Cd9Pt3Br8 (Aem2) was studied in ML-r2SCAN+D4, where its K<sub>0</sub> equals 28.9 GPa.